Properties predicted by machine learning for real and hypothetical materials (not simulated directly)

Calculations on non-crystalline Si-Al-O-N (cation ratio Si:Al = 64:36, N/(N+O) = 0.61) with ML-DFT (r2SCAN) (remark: a learned potential made the glass) yield an ε(0) of 8.2.
Calculations on non-crystalline Bi0.72Al0.15Nb0.13Ox with ML-DFT (r2SCAN) (remark: a learned potential made the glass) yield an ε(0) of 24.9.